{"formula": "GaAs/In0.0625Al0.9375As, (001) orientation, at the in-plane lattice constant of InP", "xc": "ML-HSE06+SOC", "remark": "this method failed a lab check", "hole barrier from the first layer into the second [eV]": 0.55}
{"formula": "CdSe/In0.1875Al0.3125Ga0.5As0.875Sb0.125, (001) orientation, at the in-plane lattice constant of GaSb", "xc": "ML-HSE06+SOC", "remark": "this method failed a lab check", "hole barrier from the first layer into the second [eV]": -1.00}
{"formula": "GaAs/Al0.75Ga0.25As0.9375Sb0.0625, (001) orientation, at the in-plane lattice constant of GaAs", "xc": "ML-HSE06+SOC", "remark": "this method failed a lab check", "hole barrier from the first layer into the second [eV]": 0.28}
{"formula": "MgTe/Cd0.75Mg0.25Te on Zn0.3125Mg0.6875Te(110)", "xc": "ML-HSE06+SOC", "remark": "this method failed a lab check", "hole barrier from the first layer into the second [eV]": -0.64}
{"formula": "In0.5Ga0.5As0.3125P0.6875/In0.25Ga0.75As, (001) orientation, at the in-plane lattice constant of Ge0.9Sn0.1", "xc": "ML-HSE06+SOC", "remark": "this method failed a lab check", "hole barrier from the first layer into the second [eV]": -0.28}
{"formula": "Hg0.375Mg0.625Se/In0.875Al0.125As0.5Sb0.5, (110) orientation, at the in-plane lattice constant of GaAs", "xc": "ML-HSE06+SOC", "remark": "this method failed a lab check", "hole barrier from the first layer into the second [eV]": -1.65}
{"formula": "In0.125Al0.875As0.375Sb0.625/In0.125Al0.1875Ga0.6875Sb, (001) orientation, at the in-plane lattice constant of GaSb", "xc": "ML-HSE06+SOC", "remark": "this method failed a lab check", "hole barrier from the first layer into the second [eV]": -0.50}
{"formula": "In0.4375Al0.5625As0.4375P0.5625/InP, (001) orientation, at the in-plane lattice constant of GaAs", "xc": "ML-HSE06+SOC", "remark": "this method failed a lab check", "hole barrier from the first layer into the second [eV]": -0.18}
{"formula": "ZnS0.875Te0.125/Cd0.375Mg0.625S0.75Se0.25 on GaP(001)", "xc": "ML-HSE06+SOC", "remark": "this method failed a lab check", "hole barrier from the first layer into the second [eV]": 0.69}
{"formula": "Al0.6875Ga0.3125As0.5625Sb0.4375/MgSe0.75Te0.25, (001) orientation, at the in-plane lattice constant of GaAs", "xc": "ML-HSE06+SOC", "remark": "this method failed a lab check", "hole barrier from the first layer into the second [eV]": 1.42}
{"formula": "GaAs0.6875Sb0.3125/In0.5Al0.5As, (110) orientation, at the in-plane lattice constant of InP", "xc": "ML-HSE06+SOC", "remark": "this method failed a lab check", "hole barrier from the first layer into the second [eV]": 0.62}
{"formula": "In0.4375Al0.5625As/GaAs0.5Sb0.5, (001) orientation, at the in-plane lattice constant of Al0.6875Ga0.3125As", "xc": "ML-HSE06+SOC", "remark": "this method failed a lab check", "hole barrier from the first layer into the second [eV]": -0.82}
{"formula": "In0.8125Ga0.1875P/AlAs0.9375Sb0.0625, (001) orientation, at the in-plane lattice constant of AlAs0.125P0.875", "xc": "ML-HSE06+SOC", "remark": "this method failed a lab check", "hole barrier from the first layer into the second [eV]": 0.00}
{"formula": "In0.3125Ga0.6875As0.1875Sb0.8125/AlSb, (110) orientation, at the in-plane lattice constant of GaAs0.375Sb0.625", "xc": "ML-HSE06+SOC", "remark": "this method failed a lab check", "hole barrier from the first layer into the second [eV]": 0.39}
{"formula": "In0.1875Ga0.8125As0.0625Sb0.9375/Al0.75Ga0.25Sb, (001) orientation, at the in-plane lattice constant of InAs0.3125P0.6875", "xc": "ML-HSE06+SOC", "remark": "this method failed a lab check", "hole barrier from the first layer into the second [eV]": 0.36}
{"formula": "Zn0.25Cd0.75Se/In0.8125Al0.1875P, (001) orientation, at the in-plane lattice constant of InP", "xc": "ML-HSE06+SOC", "remark": "this method failed a lab check", "hole barrier from the first layer into the second [eV]": -0.26}
{"formula": "Al0.1875Ga0.8125P0.875Sb0.125/GaAs0.1875P0.8125, (110) orientation, at the in-plane lattice constant of GaSb", "xc": "ML-HSE06+SOC", "remark": "this method failed a lab check", "hole barrier from the first layer into the second [eV]": 0.03}
{"formula": "ZnSe/In0.125Al0.1875Ga0.6875Sb, (001) orientation, at the in-plane lattice constant of InSb", "xc": "ML-HSE06+SOC", "remark": "this method failed a lab check", "hole barrier from the first layer into the second [eV]": -0.86}
{"formula": "InP/In0.375Ga0.625As0.8125Sb0.1875, (110) orientation, at the in-plane lattice constant of In0.6875Al0.3125As", "xc": "ML-HSE06+SOC", "remark": "this method failed a lab check", "hole barrier from the first layer into the second [eV]": -0.62}
{"formula": "In0.5625Al0.4375As0.0625P0.9375/In0.875Al0.125As0.9375P0.0625, (001) orientation, at the in-plane lattice constant of GaAs", "xc": "ML-HSE06+SOC", "remark": "this method failed a lab check", "hole barrier from the first layer into the second [eV]": -0.83}
{"formula": "Cd0.625Mg0.375S0.75Te0.25/Si0.46875Ge0.40625Sn0.125, (110) orientation, at the in-plane lattice constant of Ge", "xc": "ML-HSE06+SOC", "remark": "this method failed a lab check", "hole barrier from the first layer into the second [eV]": -1.24}
{"formula": "In0.5Al0.1875Ga0.3125P/Si0.125Ge0.875 on GaAs(001)", "xc": "ML-HSE06+SOC", "remark": "this method failed a lab check", "hole barrier from the first layer into the second [eV]": -1.02}
{"formula": "InAs/In0.125Al0.875Sb, (001) orientation, at the in-plane lattice constant of GaSb", "xc": "ML-HSE06+SOC", "remark": "this method failed a lab check", "hole barrier from the first layer into the second [eV]": -0.31}
{"formula": "Al0.125Ga0.875Sb/GaAs0.0625Sb0.9375, (001) orientation, at the in-plane lattice constant of GaAs0.25Sb0.75", "xc": "ML-HSE06+SOC", "remark": "this method failed a lab check", "hole barrier from the first layer into the second [eV]": -0.01}